Estimated by a model fitted to DFT

R32 Ni3Se2(10-11) on R3m NiS(11-20) by estimated r²SCAN+rVV10 -> ideal work of separation (W_sep) 0.96 J m⁻²
R-3c Zr3O(10-11) on top of Pnma Ir3Si4(100) by estimated r²SCAN+rVV10 -> ideal work of separation (W_sep) 4.18 J m⁻²
I4/mmm In(110) on I-42d CuBS2(101) by estimated r²SCAN+rVV10 (remark: this method failed a lab check: work of separation) -> ideal work of separation (W_sep) 1.08 J m⁻²
Pm-3m PrMg(110) on top of I4/mcm Ta2B(001) by estimated r²SCAN+rVV10 -> ideal work of separation (W_sep) 2.89 J m⁻²
Fm-3m Cu(100) on P213 PdGa(110) by estimated r²SCAN+rVV10 -> ideal work of separation (W_sep) 2.65 J m⁻²
W(110) on B-ended TaB2(0001) (aluminium diboride structure) by estimated r²SCAN+rVV10 (remark: this method has passed no lab check, and failed one on pairs that react) -> separation work 4.97 J m⁻²
Cmcm VB(010) on top of Pm-3m MgAg(110) by estimated r²SCAN+rVV10 -> ideal work of separation (W_sep) 2.73 J m⁻²
Pnma PbCl2(001) on top of Fm-3m SnTe(111) by estimated r²SCAN+rVV10 -> ideal work of separation (W_sep) 0.37 J m⁻²
P6/mmm HfB2(10-11) on P63/mmc Ti2GaC(0001) by estimated r²SCAN+rVV10 -> ideal work of separation (W_sep) 4.26 J m⁻²
Fm-3m Ni(100) on top of Ibam Ba2ZnSb2(110) by estimated r²SCAN+rVV10 (remark: this method failed a lab check: work of separation) -> ideal work of separation (W_sep) 1.35 J m⁻²
Fm-3m SrO(100) on P42/mmc PtS(001) by estimated r²SCAN+rVV10 -> ideal work of separation (W_sep) 0.52 J m⁻²
Fd-3m HfMo2(110) on top of P21/m HfSe3(10-1) by estimated r²SCAN+rVV10 (remark: this method failed a lab check: work of separation) -> ideal work of separation (W_sep) 3.25 J m⁻²
Im-3m Li(100) on Cmcm YSi(111) by estimated r²SCAN+rVV10 -> ideal work of separation (W_sep) 1.33 J m⁻²
Pm-3m TbZn(100) on top of Pnma SrGd2O4(001) by estimated r²SCAN+rVV10 (remark: this method failed a lab check: work of separation) -> ideal work of separation (W_sep) 1.48 J m⁻²
Ce(001) on a wolframite-structured MgWO4(010) substrate by estimated r²SCAN+rVV10 (remark: this method failed a lab check: a work of adhesion's change between two substrates) -> separation work 1.97 J m⁻²
P-4m2 CdZnTe2(100) [zincblende (110)] on top of R-3m Ca2PI(10-14) by estimated r²SCAN+rVV10 -> ideal work of separation (W_sep) 0.59 J m⁻²